Calculated results with some random noise added

## 4H-SiC, F on C's site next to a vacancy of Si
approximate HSE06 results
-1/-2 thermodynamic level (from VBM): 2.4 eV

## diamond (C), Ge at a site normally held by C directly beside S on the C sublattice
approximate HSE06 results
ε(0/-1) referenced to the valence band edge: 5.17 eV

## rutile SnO2, In on Sn's site next to In on Sn's site
approximate HSE06 results
transition level for 0/-1 relative to the VBM: 0.39 eV

## SiGe, ordered as zinc blende (the real alloy is random), extra O atom between lattice sites directly beside a vacancy on the Si sublattice
approximate HSE06 results
remark: v_Si–O_i(0) can rearrange into a lower defect; v_Si–O_i(-1) can rearrange into a lower defect
E(0/-1) − E_VBM: 0.88 eV

## 2H-MoS2 (space group P63/mmc), 1NN complex of P substituting for S with the S vacancy
approximate HSE06 results
ε(0/-1) − E_V: 0.25 eV

## polar orthorhombic HfO2, Al-on-Hf substitution with N at a site normally held by O as its nearest neighbour
approximate HSE06 results
transition level above valence band (+1/-1): 2.27 eV

## bixbyite Y2O3, Y vacancy immediately neighbouring one Hf atom in place of a host Y atom
approximate HSE06 results
remark: the host may rearrange around Hf_Y–v_Y(+1)
(+1/-2) level measured from the valence band maximum: 1.33 eV

## zinc-blende GaAs, In on Ga's site next to Si on As's site
approximate HSE06 results
remark: In_Ga–Si_As(0) may not be converged
thermodynamic charge transition level (0/-1) from the valence band: 0.51 eV

## crystalline InGaZnO4, with Ga and Zn ordered in rows, Li_Zn substitution paired with lithium at a zinc site
approximate HSE06 results
remark: the host may rearrange around Li_Zn–Li_Zn(0)
0/-1 charge-state transition energy above the VBM: 0.83 eV

## θ-Al2O3, Hf atom occupying an Al site
approximate HSE06 results
transition level above valence band (+1/0): 5.75 eV

## wurtzite AlN (space group P63mc), complex of a Ge atom occupying an Al site and a Ge atom occupying an Al site
approximate HSE06 results
transition level above valence band (+2/0): 4.02 eV

## rock-salt MgO, Ti_Mg-V_O pair
approximate HSE06 results
remark: Ti_Mg–v_O(+4) may not be converged
thermodynamic +4/+3 level above the valence band: 1.2 eV

## monoclinic ZrO2, Zr vacancy
approximate HSE06 results
remark: the host may rearrange around v_Zr(0); the host may rearrange around v_Zr(-1); v_Zr can rearrange into a lower defect
thermodynamic 0/-1 level above the valence band: 1.73 eV

## silicon, nearest-neighbor pair of a Fe_i interstitial and aluminum in place of one silicon atom
approximate HSE06 results
remark: at or just beyond a band edge in HSE06
transition level above valence band (0/-1): 1 eV

## anatase TiO2, Y on Ti's site
approximate HSE06 results
location of ε(0/-1) above the valence band edge: 1.51 eV

## beta-Si3N4 (space group P63/m), complex of C replacing a Si atom and a missing Si atom
approximate HSE06 results
remark: the host may rearrange around C_Si–v_Si(-1); C_Si–v_Si can rearrange into a lower defect
position of the 0/-1 level above the VBM: 1.25 eV